Within ML-r²SCAN+rVV10 with HSE06 band edges, TbMg(100) on a BaTe3(001) substrate (remark: this method failed a lab check; 4f levels left out) is found to have a Schottky barrier to the conduction band of 0.29 eV.
Within ML-r²SCAN+rVV10 with HSE06 band edges, Pd3Te2(010) on a BiOI(001) substrate (remark: this method failed a lab check) is found to have a Schottky barrier to the conduction band of -0.33 eV.
Within ML-r²SCAN+rVV10 with HSE06 band edges, Fm-3m Au(110) on C2/c Li3TaO4(001) (remark: this method failed a lab check) is found to have a Schottky barrier to the conduction band of 2.70 eV.
Ru(10-10) on a CaZn2As2(10-11) substrate was studied in ML-r²SCAN+rVV10 with HSE06 band edges (remark: this method failed a lab check), where its Schottky barrier to the conduction band equals 0.65 eV.
Within ML-r²SCAN+rVV10 with HSE06 band edges, P6/mmm LaCu2(10-10) on Pnnm PtO2(110) (remark: this method failed a lab check) is found to have a Schottky barrier to the conduction band of 0.88 eV.
Within ML-r²SCAN+rVV10 with HSE06 band edges, Pa-3 PdAs2(100) on F-43m AlSb(100) (remark: this method failed a lab check) is found to have a Schottky barrier to the conduction band of 1.18 eV.
Within ML-r²SCAN+rVV10 with HSE06 band edges, Im-3m V(111) on R-3c In5Cl9(10-11) (remark: this method failed a lab check) is found to have a Schottky barrier to the conduction band of 0.67 eV.
P6/mmm YB2(10-10) on P-3m1 ZrSe2(0001) was studied in ML-r²SCAN+rVV10 with HSE06 band edges (remark: this method failed a lab check), where its Schottky barrier to the conduction band equals 0.26 eV.
P-3m1 ZrTe2(0001) on Cmc21 Rb2S3(110) was studied in ML-r²SCAN+rVV10 with HSE06 band edges (remark: this method failed a lab check), where its Schottky barrier to the conduction band equals 1.91 eV.
Al(111) on an InVO4(011) substrate was studied in ML-r²SCAN+rVV10 with HSE06 band edges (remark: this method failed a lab check), where its Schottky barrier to the conduction band equals 0.86 eV.
NiSi(111) on a PtAs2(100) substrate was studied in ML-r²SCAN+rVV10 with HSE06 band edges (remark: this method failed a lab check), where its Schottky barrier to the conduction band equals 0.31 eV.
Within ML-r²SCAN+rVV10 with HSE06 band edges, Ti2AlC(0001) on a cubic GeTe(110) substrate (remark: this method failed a lab check) is found to have a Schottky barrier to the conduction band of 0.17 eV.
Within ML-r²SCAN+rVV10 with HSE06 band edges, P4/mmm TaRu(101) on Fm-3m Rb2S(110), fit 3 (remark: this method failed a lab check) is found to have a Schottky barrier to the conduction band of 0.20 eV.
HoS(100) on a CaMg2As2(10-11) substrate was studied in ML-r²SCAN+rVV10 with HSE06 band edges (remark: this method failed a lab check; 4f levels left out), where its Schottky barrier to the conduction band equals 0.32 eV.
Within ML-r²SCAN+rVV10 with HSE06 band edges, Pm-3m NiAl(110) on Pm-3m SrTiO3(110), fit 2 (remark: this method failed a lab check) is found to have a Schottky barrier to the conduction band of 0.08 eV.
RuO2(100) on a SrS2(001) substrate was studied in ML-r²SCAN+rVV10 with HSE06 band edges (remark: this method failed a lab check), where its Schottky barrier to the conduction band equals 2.17 eV.
Within ML-r²SCAN+rVV10 with HSE06 band edges, Pm-3m Sr3SnO(111) on P41212 SiO2(101) (remark: this method failed a lab check) is found to have a Schottky barrier to the conduction band of 2.13 eV.
Within ML-r²SCAN+rVV10 with HSE06 band edges, Fd-3m TiW(100) [bcc (100)] on Cc Ga2S3(010) (remark: this method failed a lab check) is found to have a Schottky barrier to the conduction band of 1.28 eV.
Fm-3m Co(100) on Fm-3m SrS(100) was studied in ML-r²SCAN+rVV10 with HSE06 band edges (remark: this method failed a lab check), where its Schottky barrier to the conduction band equals 0.72 eV.
Within ML-r²SCAN+rVV10 with HSE06 band edges, CuAu3(110) on a HgF2(110) substrate (remark: this method failed a lab check) is found to have a Schottky barrier to the conduction band of -0.04 eV.
Mo2GaC(0001) on an AlInAs2(100) [zincblende (110)] substrate was studied in ML-r²SCAN+rVV10 with HSE06 band edges (remark: this method failed a lab check), where its Schottky barrier to the conduction band equals 0.34 eV.
Within ML-r²SCAN+rVV10 with HSE06 band edges, CuAl(11-2) on a PdP2O6(010) substrate (remark: this method failed a lab check) is found to have a Schottky barrier to the conduction band of 2.08 eV.
LaRh(010) on a Cu2MgSiSe4(010) substrate was studied in ML-r²SCAN+rVV10 with HSE06 band edges (remark: this method failed a lab check), where its Schottky barrier to the conduction band equals 0.64 eV.
NbAs(001) on a Cu2CdSnTe4(001) substrate was studied in ML-r²SCAN+rVV10 with HSE06 band edges (remark: this method failed a lab check), where its Schottky barrier to the conduction band equals 0.28 eV.